# Learned estimates of DFT results for real and hypothetical materials (not calculations)

[ML-r2SCAN+rVV10 with HSE06 band edges] orthorhombic ZrSi2(010) deposited on tetragonal Ba2OTe(001) (remark: this method failed a lab check): Schottky barrier to the conduction band = 0.3 eV
[ML-DFT-r2SCAN] Al7Mo14Ti3 [Pm, no. 6] (remark: without LO-TO splitting): highest phonon wavenumber at q = 0 (without LO–TO splitting) = 391 1/cm